Compound  Space group  System  Functional  Remark  ε(0/-) − Ev [eV]
ZnCu2SiTeS3  Cm, #8  Zn-site Cr (Cr_Zn)  ML-r²SCAN with HSE06 band edges  further charges may be stable  1.32